Machine-learning estimates, not calculations

crystal & symmetry & case & theory & remark & result \\
\hline
β-Ga2O3 & - & substitutional Fe on the Ga site paired with a single Hf atom replacing Ga at nearest-neighbour distance & surrogate HSE06 & shallow levels aren't counted & location of ε(+1/0) above the valence band edge 3.24 eV \\
wurtzite AlN & P63mc & interstitial H atom adjacent to Sr substituting for Al & estimated HSE06 & shallow levels aren't counted & +2/+1 level relative to the VBM 0.23 eV \\
HfO2 & Pca21 & C_O-Fe_Hf pair & ML-predicted HSE06 & shallow levels aren't counted & position of the +6/+5 level above the VBM 0.43 eV \\
Hf0.5Zr0.5O2 in hafnia's polar orthorhombic form, with Hf and Zr in alternate (001) planes & - & extra H atom between lattice sites directly beside Ga occupying one Hf site & ML-HSE06 & shallow levels aren't counted & ε(0/-2) − E_V 4.23 eV \\
α-Al2O3 & - & F on O's site next to interstitial Mn & estimated HSE06 & shallow levels aren't counted & ε(+4/+3) − E_V 1.31 eV \\
rutile TiO2 & - & nearest-neighbor pair of the titanium vacancy and rhenium substituting for titanium & estimated HSE06 & shallow levels aren't counted & transition level above valence band (-3/-4) 3.12 eV \\
α-quartz SiO2 & - & one Li atom in place of a host Si atom immediately neighbouring the As_Si substitutional defect & estimated HSE06 & shallow levels aren't counted & thermodynamic charge transition level (-2/-4) from the valence band 6.85 eV \\
monoclinic ZrO2 & P21/c & O on Zr's site next to Zn on Zr's site & ML-estimated HSE06 & shallow levels aren't counted & location of ε(-4/-5) above the valence band edge 4.63 eV \\
zinc-blende GaAs & - & Be on Ga's site next to interstitial As & ML-predicted HSE06 & shallow levels aren't counted & transition level above valence band (+1/0) 0.35 eV \\
cubic Y2O3 & Ia-3 & O_i defect with C on the Y sublattice as its nearest neighbour & ML-predicted HSE06 & shallow levels aren't counted & ε(+2/+1) above the valence band maximum 0.95 eV \\